# A fitted model's guesses for real and hypothetical materials (not simulated directly)

triclinic Zn5HgTeSe13 (P-1) / ML-r²SCAN+rVV10 / effective mass of a hole (m*h) 1.05 m0
Li2MgGeTe4 (I-4) / ML-r²SCAN+rVV10 / effective mass of a hole (m*h) 0.77 m0
monoclinic Sr8Zn3CuO12 (C2/c) / ML-r²SCAN / effective mass of a hole (m*h) 10.9 m0
KPbF3 (Pm-3m) / ML-r²SCAN / effective mass of a hole (m*h) 0.46 m0
tetragonal Li2TeO4 (P4122) / ML-r²SCAN / effective mass of a hole (m*h) 8.7 m0
orthorhombic Li2CdCl4 (Cmmm) / ML-r²SCAN+U / effective mass of a hole (m*h) 1.98 m0
cubic Ca2MnZrO6 (Fm-3m) / ML-r²SCAN+U / effective mass of a hole (m*h) 2.03 m0
Ni4TiGeO8 (Cm) / ML-r²SCAN+U / effective mass of a hole (m*h) 3.3 m0
orthorhombic YCrO3 / ML-r²SCAN+U / effective mass of a hole (m*h) 4.3 m0
NaLiPt2F6 (C2/c) / ML-r²SCAN / effective mass of a hole (m*h) 4.8 m0
HgUSn2O6 (R3) / ML-r²SCAN+rVV10 / effective mass of a hole (m*h) 1.45 m0
Pb2CdZnBr8 (I-4) / ML-r²SCAN+rVV10 / effective mass of a hole (m*h) 2.21 m0
tetragonal Ag4AlTe2I3 (I-4m2) / ML-r²SCAN+rVV10 / effective mass of a hole (m*h) 0.83 m0
rhombohedral K2Mg3Cl8 (R-3m) / ML-r²SCAN / effective mass of a hole (m*h) 5.3 m0
monoclinic Ba6Sb3As (P21/c) / ML-r²SCAN+rVV10 / effective mass of a hole (m*h) 3.15 m0
monoclinic BiAsS3 (P21/m) / ML-r²SCAN+rVV10 / effective mass of a hole (m*h) 0.84 m0
Ba2CaAs2 (P21/c) / ML-r²SCAN+rVV10 / effective mass of a hole (m*h) 3.11 m0
C12H21YO4 (P1) / ML-r²SCAN+rVV10 / effective mass of a hole (m*h) 7.7 m0
monoclinic RbLa3PO2F11 (Cm) / ML-r²SCAN / effective mass of a hole (m*h) 17.4 m0
SrMnO2 (Fd-3m) / ML-r²SCAN+U / effective mass of a hole (m*h) 3.9 m0
trigonal Li2Mn3SiO6 (P31m) / ML-r²SCAN+U / effective mass of a hole (m*h) 7.1 m0
monoclinic Ca6SiSnGe (C2/m) / ML-r²SCAN / effective mass of a hole (m*h) 1.17 m0
tetragonal K2LiNbO4 (I-4) / ML-r²SCAN / effective mass of a hole (m*h) 9.0 m0
cubic Cs3RbCa4F12 (Pm-3m) / ML-r²SCAN / effective mass of a hole (m*h) 7.5 m0